According to ML-r²SCAN+rVV10, monoclinic Bi2Sc2TeSe5 (No. 6) has a shear modulus of 20.1 GPa. At the ML-r²SCAN level, trigonal PrNiSbO6 (No. 149) shows a shear modulus of 67 GPa. At the ML-r²SCAN level, tetragonal Eu2Mn2Fe3Cu3Ge5 (No. 129) shows a shear modulus of 51 GPa. At the ML-r²SCAN level, monoclinic Rh4Al5Si (No. 12) shows a shear modulus of 76 GPa.